Machine-learning estimates, not calculations

Calculations on a substitutional Ga impurity at the Sc site adjacent to a substitutional Sn impurity at the Sc site in cubic Sc2O3 with ML-predicted HSE06 yield a binding energy of the complex (energy cost of separating the pair) for (Ga_Sc–Sn_Sc)[+] from Ga_Sc[0] + Sn_Sc[+] of 0.1 eV. With ML-HSE06, we obtain for a substitutional Re impurity at the Sn site adjacent to a substitutional W impurity at the Sn site in rutile SnO2 (#136) a binding energy of the complex (energy cost of separating the pair) for (Re_Sn–W_Sn)[2+] from Re_Sn[+] + W_Sn[+] of 0.06 eV. With estimated HSE06, we obtain for Ge on Ga's site next to N on Sb's site in zinc-blende GaSb (F-43m) (remark: shallow levels aren't counted) a (0/-) defect level below the bottom of the conduction band of 0.15 eV. With ML-predicted HSE06, we obtain for a substitutional Ge impurity at the Ga site adjacent to a substitutional K impurity at the Ga site in zinc-blende GaAs (remark: shallow levels aren't counted) a donor ionization energy (+/0) of 1.12 eV. With ML-HSE06, we obtain for a substitutional Mg impurity at the Si site adjacent to a substitutional Te impurity at the O site in α-quartz SiO2 a binding energy of the complex (energy cost of separating the pair) for (Mg_Si–Te_O)[3+] from Mg_Si[+] + Te_O[2+] of 6.85 eV. With ML-HSE06, we obtain for a substitutional Hf impurity at the Si site adjacent to a substitutional Zr impurity at the Si site in beta-Si3N4 (remark: shallow levels aren't counted) a (-/2-) defect level above the top of the valence band of 4.74 eV. Calculations on Br migration by the interstitial mechanism in ZrSiO4 (I41/amd) (zircon-type, charge +1) with ML-HSE06 yield a migration barrier of 0.28 eV. Calculations on a substitutional C impurity at the O site adjacent to a substitutional Nb impurity at the Hf site in ferroelectric orthorhombic HfO2 with ML-HSE06 yield a binding energy of the complex (energy cost of separating the pair) for Fermi level at the host's own trapped hole's level of -1.06 eV. With estimated HSE06, we obtain for a substitutional Si impurity at the O site adjacent to a substitutional Ta impurity at the Zr site in monoclinic ZrO2 (remark: shallow levels aren't counted) a (5+/3+) defect level above the top of the valence band of 2.57 eV. Calculations on Ga on O's site next to Zn on Mg's site in MgO (Fm-3m) with surrogate HSE06 yield a binding energy of the complex (energy cost of separating the pair) for neutral pair from neutral constituents of 1.04 eV. Calculations on the Cl–vacancy pair moving on the Si sublattice in 3C-SiC (#216) (q = +1) with ML-estimated r2SCAN yield a migration barrier of 5.42 eV. Calculations on a substitutional Br impurity at the N site adjacent to a substitutional Zn impurity at the Ga site in wurtzite GaN (#186) with ML-estimated HSE06 yield a binding energy of the complex (energy cost of separating the pair) for (Br_N–Zn_Ga)[+] from Br_N[2+] + Zn_Ga[-] of 1.53 eV. With ML-estimated HSE06, we obtain for a substitutional P impurity at the Ga site adjacent to a substitutional Zn impurity at the Ga site in monoclinic Ga2O3 (remark: shallow levels aren't counted) a (+/-) defect level above the top of the valence band of 4.1 eV. With ML-predicted HSE06, we obtain for a substitutional In impurity at the Si site adjacent to a substitutional Ti impurity at the Si site in Si2N2O (#36) a binding energy of the complex (energy cost of separating the pair) for neutral pair from neutral constituents of 0.28 eV. Calculations on a substitutional S impurity at the O site adjacent to a substitutional S impurity at the O site in bixbyite In2O3 (#206) with surrogate HSE06 yield a binding energy of the complex (energy cost of separating the pair) for (S_O–S_O)[0] from S_O[0] + S_O[0] of 0.21 eV. Calculations on Lu migration by the interstitial mechanism in Si (Fd-3m) (diamond-cubic, charge +3) with estimated r2SCAN yield a migration barrier of 1.33 eV. With ML-r2SCAN, we obtain for the Ag–vacancy pair moving on the Si sublattice in orthorhombic NiSi (#62) a migration barrier of 1.84 eV. With ML-predicted HSE06, we obtain for Sr on Hf's site next to interstitial Hf in HfZrO4 (Pc) (an ordered alloy) (remark: shallow levels aren't counted) an acceptor ionization energy (0/-) of 4.74 eV. Calculations on Br on Ge's site next to interstitial Co in diamond-cubic Ge (Fd-3m) with ML-predicted HSE06 yield a binding energy of the complex (energy cost of separating the pair) for (Br_Ge–Co_i)[+] from Br_Ge[0] + Co_i[+] of 0.56 eV. With ML-predicted HSE06, we obtain for La on Mo's site next to Mg on Mo's site in 2H-MoS2 (P63/mmc) a binding energy of the complex (energy cost of separating the pair) for (La_Mo–Mg_Mo)[2-] from La_Mo[-] + Mg_Mo[-] of 0.72 eV. With estimated r2SCAN, we obtain for the Be–vacancy pair moving on the N sublattice in rock-salt TiN (#225) a migration barrier of 3.83 eV. Calculations on diffusion of interstitial Au in corundum Al2O3 (#167) (q = +2) with ML-estimated HSE06 yield a migration barrier of 1.76 eV. With estimated HSE06, we obtain for a substitutional Al atom adjacent to a substitutional F atom in diamond (C) a binding energy of the complex (energy cost of separating the pair) for neutral pair from neutral constituents of 6.47 eV. Calculations on F on As's site next to a vacancy of Al in zinc-blende AlAs (F-43m) with estimated HSE06 (remark: shallow levels aren't counted) yield a (-/2-) defect level above the top of the valence band of 1.92 eV.